1. Pd₂ScY (space group No. 225): ML-r²SCAN bulk modulus B 107 GPa
2. ZnCoCa₂C (space group No. 123): ML-r²SCAN bulk modulus B 69 GPa
3. ScAgBaSe₃ (space group No. 11), Mn_Sc, in the growth that favours it most: ML-r2SCAN+rVV10 with HSE06 band edges (remark: further charges may be stable) formation energy (EF = Eg/2) 0.01 eV
4. spinel Ge₂SiN₄: ML-r2SCANh heat of formation -0.39 eV/atom